## tetragonal Sc5Cs2Te2 in P4_2/m
ML-DFT-r2SCAN results
plasma energy ħω_p: 1.25 eV

## Sr2ZnGePd2 in R3m
ML-DFT-r2SCAN results
unscreened plasma frequency ωp from the r²SCAN functional: 4.55 eV

## tetragonal PdNiIn5 in P4/mmm
ML-DFT-r2SCAN results
plasma energy ħω_p: 6.45 eV

## hexagonal CaPt6CuB2 in P6/mmm
ML-DFT-r2SCAN results
plasma energy ħω_p: 4.56 eV